These calculated values have been blurred a little, so none is exact

Formula  Symmetry  Case  Functional  Remark  Result
beta-Ga2O3  C2/m  Ca on Ga's site next to a vacancy of Ga  approximate HSE06 hybrid DFT  Ca_Ga–v_Ga(0) can rearrange into a lower defect; Ca_Ga–v_Ga can rearrange into a lower defect; v_Ga(+1) can rearrange into a lower defect; the host may rearrange around v_Ga(+1); v_Ga can rearrange into a lower defect  pair binding energy for Ca(Ga)[-] + V(Ga)[+] → (Ca(Ga)-V(Ga))[0] (positive means attraction) 1.11 eV
bixbyite In2O3  -  tin dopant on an indium site paired with a zinc dopant on an indium site  approximate HSE06 hybrid DFT  -  pair binding energy for Sn(In)[+] + Zn(In)[-] → (Sn(In)-Zn(In))[0] (positive means attraction) 0.95 eV
Al  Fm-3m  Mn migration by the vacancy mechanism, fcc, on Al's site, paired with a vacancy of Al  approximate r2SCAN meta-GGA  -  energy barrier for three-dimensional migration 0.85 eV
h-BN  P63/mmc  O on N's site next to Si on B's site  approximate HSE06 hybrid DFT  -  E(+/0) - E_VBM 2.05 eV
Y2O3  Ia-3  Fe migration by the interstitial mechanism, bixbyite, charge 0, unpaired electrons: 2  approximate r2SCAN meta-GGA  -  energy barrier for three-dimensional migration 0.79 eV
diamond-cubic Ge  -  interstitial indium diffusion, charge state +1  approximate r2SCAN meta-GGA  -  energy barrier for three-dimensional migration 1.01 eV
o-HfO2  Pca2_1, #29  fluorine dopant on an oxygen site paired with an oxygen interstitial  approximate HSE06 hybrid DFT  the host may rearrange around F_O–O_i(+1)  pair binding energy for F(O)[+] + O(i)[0] → (F(O)-O(i))[+] (positive means attraction) 0.56 eV
zinc-blende BAs  -  interstitial molybdenum diffusion, charge state 0  approximate r2SCAN meta-GGA  In r2SCAN the search met a form with two or more host atoms on other elements' sites, 2.7 eV under the path's top  energy barrier for three-dimensional migration 3.36 eV
rhombohedral LaAlO3  R-3c  interstitial H next to interstitial H  approximate HSE06 hybrid DFT  -  pair binding energy for H(i)[-] + H(i)[+] → (H(i)-H(i))[0] (positive means attraction) 2.33 eV
bromellite (BeO)  -  boron dopant on a beryllium site paired with a fluorine dopant on an oxygen site  approximate HSE06 hybrid DFT  B_Be–F_O(-3) can rearrange into a lower defect; B_Be–F_O can rearrange into a lower defect  pair binding energy for B(Be)[2-] + F(O)[-] → (B(Be)-F(O))[3-] (positive means attraction) 2.69 eV
3C-SiC  F-43m, #216  aluminum dopant on a silicon site paired with a silicon vacancy  approximate HSE06 hybrid DFT  Al_Si–v_Si(+1) can rearrange into a lower defect; Al_Si–v_Si(0) can rearrange into a lower defect; Al_Si–v_Si can rearrange into a lower defect  E(+/0) - E_VBM -0.44 eV
MgO  Fm-3m  B on Mg's site next to a vacancy of O  approximate HSE06 hybrid DFT  B_Mg–v_O can rearrange into a lower defect  E(+/0) - E_VBM 5.83 eV
C  Fd-3m  O on C's site next to P on C's site  approximate HSE06 hybrid DFT  -  pair binding energy for O(C)[-] + P(C)[0] → (O(C)-P(C))[-] (positive means attraction) 5.09 eV
ZnTe  F-43m  N on Te's site next to a vacancy of Zn  approximate HSE06 hybrid DFT  N_Te–v_Zn(+2) can rearrange into a lower defect; the host may rearrange around N_Te–v_Zn(+2); N_Te–v_Zn(+1) can rearrange into a lower defect; the host may rearrange around N_Te–v_Zn(+1); N_Te–v_Zn can rearrange into a lower defect  E(2+/+) - E_VBM 0.08 eV
zinc-blende SiGe  F-43m  C on Si's site next to a vacancy of Si, an ordered alloy  approximate HSE06 hybrid DFT  C_Si–v_Si can rearrange into a lower defect; C_Si(0) can rearrange into a lower defect  pair binding energy for E_F at midgap (positive means attraction) 0.06 eV
wurtzite GaN  -  beryllium dopant on a gallium site paired with an iron dopant on a gallium site  approximate HSE06 hybrid DFT  -  pair binding energy for Be(Ga)[-] + Fe(Ga)[0] → (Be(Ga)-Fe(Ga))[-] (positive means attraction) -0.22 eV
rock-salt TiN  -  migration of the Si(Ti)–V(Ti) pair  approximate r2SCAN meta-GGA  The lowest form has the vacancy as far from the guest as the definition allows, so they may repel, and be kept together only by the definition  energy barrier for three-dimensional migration 3.46 eV
InGaZnO4  P2/m  N on O's site next to a vacancy of Ga, an ordered alloy  approximate HSE06 hybrid DFT  the host may rearrange around N_O–v_Ga(+4); N_O–v_Ga(+4) may not be converged; N_O(+4) may not be converged; the host may rearrange around v_Ga(0); v_Ga can rearrange into a lower defect  pair binding energy for N(O)[4+] + V(Ga)[0] → (N(O)-V(Ga))[4+] (positive means attraction) 5.64 eV
zinc-blende AlAs  F-43m, #216  beryllium dopant on an aluminum site paired with a carbon dopant on an arsenic site  approximate HSE06 hybrid DFT  Be_Al–C_As(0) may not be converged  E(0/-) - E_VBM 0.05 eV
TiSi2  Fddd  Pd migration by the vacancy mechanism, C54, on Ti's site, paired with a vacancy of Ti  approximate r2SCAN meta-GGA  -  energy barrier for three-dimensional migration 4.42 eV
quartz (SiO2)  P3_221, #154  carbon dopant on a silicon site paired with a tin dopant on a silicon site  approximate HSE06 hybrid DFT  the host may rearrange around C_Si–Sn_Si(-1)  E(0/-) - E_VBM 6.29 eV
anatase TiO2  I41/amd  Nb on Ti's site next to Y on Ti's site  approximate HSE06 hybrid DFT  -  E(+/0) - E_VBM 0.87 eV
hafnon (HfSiO4)  -  nitrogen dopant on an oxygen site paired with silicon on the hafnium site  approximate HSE06 hybrid DFT  N_O–Si_Hf(+4) may not be converged  pair binding energy for N(O)[4+] + Si(Hf)[0] → (N(O)-Si(Hf))[4+] (positive means attraction) 3.89 eV
hexagonal La2O3  P-3m1, #164  yttrium dopant on a lanthanum site paired with hydrogen at an interstitial site  approximate HSE06 hybrid DFT  -  pair binding energy for Y(La)[0] + H(i)[+] → (Y(La)-H(i))[+] (positive means attraction) 0.07 eV
zinc-blende GaAs  F-43m, #216  boron dopant on a gallium site paired with lithium at an interstitial site  approximate HSE06 hybrid DFT  -  pair binding energy for B(Ga)[0] + Li(i)[+] → (B(Ga)-Li(i))[+] (positive means attraction) 0.28 eV
ordered Hf0.5Zr0.5O2  Pc, #7  lanthanum dopant on a zirconium site paired with an oxygen vacancy, ordered alloy structure  approximate HSE06 hybrid DFT  -  E(-/3-) - E_VBM 4.97 eV
cubic Sc2O3  Ia-3  F on O's site next to a vacancy of O  approximate HSE06 hybrid DFT  -  E(+/0) - E_VBM 5.34 eV
wurtzite AlN  P6_3mc, #186  boron dopant on an aluminum site paired with an yttrium dopant on an aluminum site  approximate HSE06 hybrid DFT  -  pair binding energy for E_F at midgap (positive means attraction) 0.3 eV
Si2N2O  Cmc21  C on N's site next to P on Si's site  approximate HSE06 hybrid DFT  -  pair binding energy for C(N)[0] + P(Si)[+] → (C(N)-P(Si))[+] (positive means attraction) 0.83 eV
beta-Si3N4  P6_3/m, #176  carbon dopant on a silicon site paired with oxygen at an interstitial site  approximate HSE06 hybrid DFT  C_Si–O_i(-4) can rearrange into a lower defect; some electrons of C_Si–O_i(-4) may be the host's own; C_Si–O_i(-4) may not be converged; C_Si–O_i can rearrange into a lower defect  E(2-/4-) - E_VBM 5.28 eV
GeO2  P3121  Pt migration by the interstitial mechanism, α-quartz, charge +2  approximate HSE06 hybrid DFT  -  ΔE_m ([0 0 1] direction) 0.58 eV
baddeleyite (ZrO2)  -  aluminum dopant on a zirconium site paired with a fluorine dopant on an oxygen site  approximate HSE06 hybrid DFT  -  pair binding energy for Al(Zr)[-] + F(O)[+] → (Al(Zr)-F(O))[0] (positive means attraction) 0.52 eV